Estimates from a network trained on simulations (not calculations):

Calculations on LaSc2Sb3 (I4/mmm) with ML-r2SCAN+rVV10 yield a shear modulus of 36.1 GPa.